# Surrogate-model predictions for possibly hypothetical materials (not first-principles results)

Calculations on ZrH2 (101) on top of VTc (111) with ML-r2SCAN+rVV10 (remark: this method failed a lab check) yield a W_sep of 3.60 J m⁻². With ML-r2SCAN+rVV10, we obtain for Pnma Co2Si(100) on I41/a CaMoO4(112) (remark: this method failed a lab check) a W_sep of 1.52 J m⁻². With ML-r2SCAN+rVV10, we obtain for MgO (100) on top of Mg3P2 (110) (remark: this method failed a lab check) a W_sep of 0.62 J m⁻². Calculations on Cu (111) on top of Y2O3 (110) with ML-r2SCAN+rVV10 (remark: this method failed a lab check) yield a W_sep of 1.09 J m⁻². Calculations on CaTiO3 (010) on top of TiS2 (0001) with ML-r2SCAN+rVV10 (remark: this method failed a lab check) yield a W_sep of 0.50 J m⁻². Calculations on Im-3m W(110) on I-42d CuAlSe2(110) with ML-r2SCAN+rVV10 (remark: this method failed a lab check) yield a W_sep of 2.26 J m⁻². With ML-r2SCAN+rVV10, we obtain for ThSe (100) on top of GdGaO3 (100) (remark: this method failed a lab check) a W_sep of 1.65 J m⁻². Calculations on I4/mmm SnF4(001) on P63mc GaN(0001)A with ML-r2SCAN+rVV10 (remark: this method failed a lab check) yield a W_sep of 1.92 J m⁻².